Machine-learning estimates, not calculations

{"compound": "CoAl (110)/Ca-ended orthorhombic perovskite-structured CaTiO3 (010) interface", "method": "ML-estimated r2SCAN+rVV10", "remark": "this method failed a lab check: a work of adhesion's change between two substrates", "interfacial work of separation [J m⁻²]": 0.9}
{"compound": "bcc K (110)/orthorhombic ScGe2 (001) interface", "method": "ML-estimated r2SCAN+rVV10", "interfacial work of separation [J m⁻²]": 0.9}
{"compound": "hexagonal Ru (10-10)/B2 ErMg (111) interface", "method": "ML-estimated r2SCAN+rVV10", "interfacial work of separation [J m⁻²]": 4}
{"compound": "Fm-3m Ac(110) on Cmcm Hf3AlN(001)", "method": "ML-estimated r2SCAN+rVV10", "interfacial work of separation [J m⁻²]": 2.2}
{"compound": "TaN (10-10) (P-6m2)/tetragonal MoO2 (100) interface", "method": "ML-estimated r2SCAN+rVV10", "interfacial work of separation [J m⁻²]": 0.9}
{"compound": "half-Heusler YPtSb (110)/rhombohedral SrNiF6 (10-10) interface", "method": "ML-estimated r2SCAN+rVV10", "interfacial work of separation [J m⁻²]": 3}
{"compound": "hexagonal Ta3AlC2 (0001)/monoclinic Te2O5 (100) interface", "method": "ML-estimated r2SCAN+rVV10", "remark": "this method failed a lab check: work of separation", "interfacial work of separation [J m⁻²]": 4.3}
{"compound": "rock-salt PaN (100)/zircon-type GdVO4 (110) interface", "method": "ML-estimated r2SCAN+rVV10", "remark": "this method failed a lab check: work of separation", "interfacial work of separation [J m⁻²]": 1.9}
{"compound": "cubic YSe (100)/tetragonal GeO2 (100) interface", "method": "ML-estimated r2SCAN+rVV10", "remark": "this method failed a lab check: work of separation", "interfacial work of separation [J m⁻²]": 2.3}
{"compound": "tetragonal V8N (110)/cubic CdSe (100) interface", "method": "ML-estimated r2SCAN+rVV10", "remark": "this method failed a lab check: work of separation", "interfacial work of separation [J m⁻²]": 2.7}
{"compound": "P2/c LuTaO4(010) on I41/a AgTcO4(112)", "method": "ML-estimated r2SCAN+rVV10", "interfacial work of separation [J m⁻²]": 0.7}
{"compound": "C2/c Ta2O5(110) on Fm-3m BaO(100)", "method": "ML-estimated r2SCAN+rVV10", "interfacial work of separation [J m⁻²]": 1.6}